ML-r2SCAN+rVV10 gives a Pd(001) coating on B-terminated ZrB₂(0001) (remark: this method failed a lab check) a θc of 0 deg.
ML-r2SCAN+rVV10 shifted to the HSE06 gap predicts that Rb₂La₂TeS₃ [P3m1] has a birefringence Δn at 589 nm of 0.182.
ML-r2SCAN+U shifted to the HSE06 gap predicts that FeTi3Sn2(PS4)6 [R3] has a direct absorption onset at α = 10 μm⁻¹ of 1.69 eV.
ML-r2SCAN meta-GGA predicts that La2PdB3 [P-3m1] has a Ranganathan–Ostoja-Starzewski anisotropy index of 1.73.
ML-r2SCAN+rVV10 gives a Rh(111) coating on Al-terminated Ti₃AlC₂(0001) (remark: this method failed a lab check) a θc of 33 deg.
ML-r2SCAN meta-GGA gives Cd4MgSe5 [R3m] (at 300 K) a thermal-conductivity-weighted median phonon group velocity of 1.72 km s⁻¹.
ML-r2SCAN meta-GGA predicts that Sr₂Si (strontium silicide) [Fm3̄m] (at T = 300 K) has a heat-capacity-weighted anharmonic linewidth (% of frequency) of 2.07.
ML-r2SCAN and HSE06 predicts that YLi2O4 [Pnma] has a band center of the strongest IR absorption of 344 cm⁻¹.